Surrogate-model predictions

When PtGe₂(101) (Pnnm)/Y₄C₅(010) (Pbam) is calculated with ML-predicted r2SCAN+rVV10, the work of separation is 2.48 J/m².

When P213 CoSi(111) on 4H SiC(0001)A is calculated with ML-predicted r2SCAN+rVV10 (remark: this method failed a lab check: work of separation), the work of separation is 5.15 J/m².

When CaSe(100) (Fm3̄m)/LuNiSb(110) (F4̄3m) is calculated with ML-predicted r2SCAN+rVV10, the work of separation is 0.78 J/m².

When P63/mmc Nd(0001) on Pm-3m HfRu(110) is calculated with ML-predicted r2SCAN+rVV10, the work of separation is 2.98 J/m².

We ran ML-predicted r2SCAN+rVV10 on Pnma LaFeO3(110) on R-3m CaCN2(01-12) and found that its work of separation is 0.84 J/m².

When ZrNi₃(101̄1) (P6₃/mmc)/Ti₂AlC(0001) (P6₃/mmc) is calculated with ML-predicted r2SCAN+rVV10, the work of separation is 5.09 J/m².

When YbIn(110) (Pm3̄m)/YB₁₂(111) (Fm3̄m) is calculated with ML-predicted r2SCAN+rVV10, the work of separation is 3.49 J/m².

We ran ML-predicted r2SCAN+rVV10 on TiC(100) (Fm3̄m)/TiSe₂(0001) (P3̄m1) and found that its work of separation is 0.68 J/m².